Learned estimates of DFT results (not first-principles results).

Compound  Symmetry  Case  Theory  Remark  Result
CaHBr (2L)  -  -  ML-r2SCAN+rVV10  this method failed a lab check  work of separation W_sep 0.28 J/m2
tetragonal Na2YAu3  P4/mmm  -  ML-r²SCAN  -  bulk modulus 51 GPa
SiTeS glass (atomic ratio Si:Te:S = 19:14:67)  -  -  ML-HSE06  a learned potential made the glass  estimated band gap Eg excluding band-tail states 2.5 eV
R3m BaTiO3(11-20) on I41/amd TbAsO4(100)  -  -  ML-r2SCAN+rVV10  this method failed a lab check  W_sep 1.5 J/m2
P2_1/m ZrS3(001) on a P-3m1 Mg3Sb2(01-11) substrate, lattice match 4  -  -  ML-r2SCAN+rVV10 with HSE06 band edges  -  valence band lineup (ZrS3 measured from Mg3Sb2) -1.8 eV
In0.9375Al0.0625As0.875Sb0.125/AlSb interface, coherently strained to (001)-oriented InP  -  -  ML-HSE06 with spin–orbit coupling  this method failed a lab check  conduction band lineup (AlSb measured from In0.9375Al0.0625As0.875Sb0.125) 0.9 eV
Si1−xGex (x = 0.3125)/GaAs interface, coherently strained to (001)-oriented In0.6875Ga0.3125P  -  -  ML-HSE06 with spin–orbit coupling  this method failed a lab check  conduction band lineup (GaAs measured from Si0.6875Ge0.3125) 0.3 eV
Ni(111) on Li2O(111) (antifluorite structure)  -  -  ML-r2SCAN+rVV10  this method failed a lab check  W_sep 0.7 J/m2
MnSi on an InAlAs2(110) substrate  -  -  ML-r²SCAN  -  interface energy 2.2 J/m2
rhombohedral Sc6BeNi2Sn6Pt9  R3m  -  ML-r²SCAN  -  shear modulus 47 GPa
triclinic Cs2BF5  P-1  -  ML-r²SCAN  -  effective hole mass 27 m_e
monoclinic K2Cd2Te3  C2/c  -  ML-r²SCAN  -  electronic contribution to the dielectric constant from r2SCAN 5.6
Zr2Ga on an AlGaN2(10-10) substrate  -  -  ML-r2SCAN with HSE06 band edges  this method failed a lab check  n-type Schottky barrier 1.5 eV
Al–Y–Si–O glass (19.1 at.% Al, 15.2 at.% Y, 4.7 at.% Si and 60.9 at.% O)  -  -  ML-r²SCAN  a learned potential made the glass  formation energy -3.4 eV atom⁻¹
tetragonal Pd5InAs  P4/mmm  (100) surface  ML-r²SCAN  -  γ_surf 1.4 J/m2
monoclinic Pt3Rh5Ge  C2/c  -  ML-r²SCAN  -  E_form -0.1 eV atom⁻¹
Ga3BSe6  R3  temperature: 300  ML-r2SCAN+rVV10  -  mean κ_lat at 300 K with no phonon–isotope scattering (r2SCAN phonon BTE) 1.4 W/(m K)
ScAs on AlP(001)  -  -  ML-r²SCAN  -  interface energy 0.9 J/m2
monoclinic MnCo2Bi2  P2/m  (001) surface  an ML model of the study of adsorption in HSE06 (starting from r2SCAN's structures)  -  CO adsorption energy (HSE06) -0.6 eV
triclinic Sn10H11ClN3O3Re  P-1  -  ML-r2SCAN+rVV10  -  effective hole mass 2.4 m_e
GaAs1−xSbx (x = 0.6875)/Hg0.3125Cd0.6875S0.375Se0.625 interface, coherently strained to (110)-oriented In0.9375Ga0.0625As  -  -  ML-HSE06 with spin–orbit coupling  this method failed a lab check  conduction band lineup (Hg0.3125Cd0.6875S0.375Se0.625 measured from GaAs0.3125Sb0.6875) -0.6 eV
orthorhombic Cs2BO2(OH)  Pnma  -  ML-r²SCAN  -  static k value 8
FeAl on a GaN(10-10) substrate  -  -  ML-r²SCAN  -  interface energy 1.1 J/m2
Pm-3m Pd3Sn(100) on I4/mmm Pa(110)  -  -  ML-r2SCAN+rVV10  this method failed a lab check  W_sep 4.4 J/m2
cubic MgCd3O4  P-43m  Li_Cd center  ML-r2SCAN with HSE06 band edges  further charges may be stable  (0/−) defect level above the top of the valence band 0.7 eV
PtAlNbO6  Cc  -  ML-r²SCAN  -  effective hole mass 2.8 m_e
P-3m1 CaI2(0001) on R-3m SnSb2Te4(0001)  -  -  ML-r2SCAN+rVV10 with HSE06 band edges  -  valence band lineup (CaI2 measured from SnSb2Te4) -2.2 eV
amorphous Si39Al37Y24 oxide  -  -  ML-r²SCAN  a learned potential made the glass  formation energy -3.2 eV atom⁻¹
orthorhombic Y7Al7Cr28Fe7Pd3  Cmmm  -  ML-r²SCAN  -  shear modulus 67 GPa
monoclinic Ba8Al6Ag3Sn21  C2/m  -  ML-r²SCAN  -  E_form -0.4 eV atom⁻¹
interface between crystalline ZrFe and a-HfO2, with 4.5 interfacial O atoms per nm²  -  -  ML-r²SCAN  a learned potential made the glass  ideal work of separation with unrelaxed surfaces 3.6 J/m2
Y2ZrAs2Se  P63/mmc  (11-22) surface  ML-r²SCAN  -  workfunction 3.2 eV